# Output of a DFT surrogate for materials that may not exist

Within ML-r²SCAN+rVV10 with HSE06 band edges, cubic CaO(100) with a tetragonal NbRu(111) overlayer (remark: this method failed a lab check) is found to have an electron barrier height of 1.37 eV.